These calculated values have been blurred a little, so none is exact

{"formula": "SiC", "case": "Sn atom at an interstitial site carrying total charge +4, 3C", "xc": "approximate HSE06", "migration energy (in all three dimensions) [eV]": 4.41}
{"formula": "monoclinic HfO2", "case": "nearest-neighbour pair of Ta on the Hf sublattice and the Al-on-Hf substitution", "xc": "approximate HSE06", "association energy for Al_Hf(-1) + Ta_Hf(-1) → Al_Hf–Ta_Hf(-2) [eV]": 0.58}